## SiClF3(1 1 0) (space group Cmc21), from the bulk band edges
ML-r2SCAN meta-GGA results
ionization energy: 9.04 eV

## BaCaPrSbO6 (space group R-3)
ML-r2SCAN meta-GGA results
shear modulus: 57 GPa

## Ca3MgO4 (space group Cmmm), N_O
ML-r²SCAN with HSE06 band edges results
remark: further charges may be stable
transition level above valence band (0/-1): 2.45 eV

## WO(SnO4) (space group P-3m1)
ML-r²SCAN+U and HSE06 results
static dielectric constant: 11.8

## AlAs1−xPx (x = 0.0625)/InP heterojunction, (001) orientation, at the in-plane lattice constant of InP
ML-HSE06 with spin–orbit coupling results
remark: this method failed a lab check
electron barrier from the first layer into the second: -0.30 eV

## film of Ti(0001) on La-ended La2SiO5(010)
ML-r²SCAN+rVV10 with HSE06 band edges results
electron barrier: 1.55 eV

## Ag2ZnScF7 (space group Imm2)
ML-HSE06 hybrid DFT results
electronic permittivity: 2.42

## Cu2HgSiSe4 (space group Pmn21), Mg_Cu
ML-HSE06 hybrid DFT results
remark: further charges may be stable
transition level above valence band (+1/0): 1.03 eV

## RbSbO2 (space group C2/c), (010) surface
ML-r2SCAN meta-GGA results
ionization energy: 3.82 eV

## Li6NiMoAsP3 (space group I222)
ML-DD-RSH-CAM results
estimated band gap: 0.79 eV

## Mg5Te4S (space group I-4m2)
ML-r²SCAN+rVV10 results
estimated band gap: 2.72 eV

## Ba2YTiO6 (space group Fm-3m)
ML-r2SCAN meta-GGA results
remark: without LO-TO splitting
highest zone-center phonon: 710 cm⁻¹

## ZrO2/BaO/Ga2O3-doped TiO2 glass (8.2 mol% ZrO2, 8.2 mol% BaO and 2.6 mol% Ga2O3)
ML-r²SCAN with HSE06's shift results
remark: a learned potential made the glass; this method failed a lab check
estimated Tauc gap: 4.13 eV

## MnTa2WC4 (space group P4/mmm)
ML-r2SCAN meta-GGA results
estimated band gap: 0.00 eV

## Na4TaNb7Se20 (space group P2), (100) surface
an ML model of the study of adsorption in HSE06+D4 (starting from r²SCAN's structures) results
adsorption energy of CO by HSE06+D4: -0.40 eV

## Sb2VO5 (space group P21)
ML-r²SCAN+U results
estimated band gap: 1.83 eV